formula & symmetry & case & functional & formation energy of a pair of neighbouring anti-site defects [eV] \\
\hline
Zr7N8 & C2/m & one zirconium and one nitrogen atom with their lattice sites swapped, charge: 0 & ML-r2SCAN meta-GGA & 9.31 \\
Al5Bi2B & Pnma & Bi and Al on each other's sites, charge: 0 & ML-r2SCAN meta-GGA & 1.41 \\
Nb12V8Cr5Ru15 & P4/mmm & one niobium and one ruthenium atom with their lattice sites swapped, charge: 0 & ML-r2SCAN meta-GGA & 0.15 \\
Nb5Al2Pd9Au4 & R3 & one gold and one niobium atom with their lattice sites swapped, charge: 0 & ML-r2SCAN meta-GGA & 0.32 \\
Ti5VC3 & Cmmm & one vanadium and one titanium atom with their lattice sites swapped, charge: 0 & ML-r2SCAN meta-GGA & 0.24 \\
CsKSe & Pnma & one potassium and one cesium atom with their lattice sites swapped, charge: 0 & ML-r2SCAN+rVV10 & 0.27 \\
Mg2InNbN4 & P2/m & In and Nb on each other's sites, charge: 0 & ML-r2SCAN meta-GGA & -0.06 \\
FeAlO3 & C2/m & one aluminum and one iron atom with their lattice sites swapped, charge: 0 & ML-r2SCAN+U & 0.23 \\
Al3Ge3C2N5 & P-1 & C and N on each other's sites, charge: 0 & ML-r2SCAN meta-GGA & 0.65 \\
Si3Cr2O & P4132 & one chromium and one silicon atom with their lattice sites swapped, charge: 0 & ML-r2SCAN meta-GGA & 2.23 \\
Tm6Zr4Pd2Ru3 & P4/mmm & one ruthenium and one thulium atom with their lattice sites swapped, charge: 0 & ML-r2SCAN meta-GGA & 3.24 \\
SrSc3 & R-3m & Sc and Sr on each other's sites, charge: 0 & ML-r2SCAN meta-GGA & 0.82 \\
YSe3 & Cmcm & one yttrium and one selenium atom with their lattice sites swapped, charge: 0 & ML-r2SCAN+rVV10 & 2.94 \\
Ba2PaSb3 & C2/m & Ba and Pa on each other's sites, charge: 0 & ML-r2SCAN+rVV10 & 1.64 \\
SrBaPdO3 & C2/m & one barium and one strontium atom with their lattice sites swapped, charge: 0 & ML-r2SCAN meta-GGA & 0.20 \\
TaMg2Ge2 & I4/mmm & one germanium and one magnesium atom with their lattice sites swapped, charge: 0 & ML-r2SCAN meta-GGA & 1.67 \\
Ca4Nb2O9 & P21/c & one niobium and one calcium atom with their lattice sites swapped, charge: 0 & ML-r2SCAN meta-GGA & 1.89 \\
BaFe6Ge4 & R-3m & one iron and one germanium atom with their lattice sites swapped, charge: 0 & ML-r2SCAN meta-GGA & 1.88 \\
GdZrMnVO7 & Pm & one gadolinium and one manganese atom with their lattice sites swapped, charge: 0 & ML-r2SCAN+U & 0.69 \\
SnZn3 & R-3m & one zinc and one tin atom with their lattice sites swapped, charge: 0 & ML-r2SCAN meta-GGA & 0.53 \\
Ti2Pb & P63/mmc & one lead and one titanium atom with their lattice sites swapped, charge: 0 & ML-r2SCAN meta-GGA & 1.85 \\
Na2CdUF8 & I-4m2 & Cd and Na on each other's sites, charge: 0 & ML-r2SCAN+U & 0.08 \\
GdSb3Te6 & R-3m & one antimony and one gadolinium atom with their lattice sites swapped, charge: 0 & ML-r2SCAN+rVV10 & 0.05 \\
BaCuSn & P63/mmc & Cu and Sn on each other's sites, charge: 0 & ML-r2SCAN+rVV10 & 0.85 \\
Sr2GeSi2O8 & P4bm & one silicon and one germanium atom with their lattice sites swapped, charge: 0 & ML-r2SCAN meta-GGA & 0.35 \\
AcAgO3 & Pnma & one silver and one actinium atom with their lattice sites swapped, charge: 0 & ML-r2SCAN meta-GGA & 2.83 \\
KInSeO & Cc & one potassium and one indium atom with their lattice sites swapped, charge: 0 & ML-r2SCAN+rVV10 & 2.41 \\
As16Se21S3 & P-1 & S and Se on each other's sites, charge: 0 & ML-r2SCAN+rVV10 & -0.05 \\
SSe & Fm-3m & one selenium and one sulfur atom with their lattice sites swapped, charge: 0 & ML-r2SCAN meta-GGA & 0.13 \\
ThIrPd2 & P4/mmm & one palladium and one iridium atom with their lattice sites swapped, charge: 0 & ML-r2SCAN meta-GGA & 0.16 \\
VNi3 & P63/mmc & one nickel and one vanadium atom with their lattice sites swapped, charge: 0 & ML-r2SCAN meta-GGA & 1.30 \\
gamma-Ni2SiO4 & - & one silicon and one nickel atom with their lattice sites swapped, charge: 0 & ML-r2SCAN+U & 4.47 \\